Surrogate-model predictions (not simulated directly)

When CsTl2F8 (C2/m) is calculated with ML-DFT-r2SCAN, the mean electron effective mass is 2.5 electron masses. We ran ML-r²SCAN+rVV10 with HSE06 band edges on a HgCdO2(100)/SrZn2As2(0001) junction and found that its valence offset (film less substrate) is -1.8 eV. When AgPd2O2F4 (P-3m1) is calculated with ML-DFT-r2SCAN, the shear modulus is 17 GPa. We ran ML-DFT-r2SCAN on C8H13CuN5O7 (C2/c) and found that its static dielectric constant is 4.4.